Predictions of a model fitted to DFT for materials that may not exist (not simulated directly):

* Chevrel-phase Mo3Se4: ML-r²SCAN (remark: without LO-TO splitting) top zone-centre optical mode 300 cm-1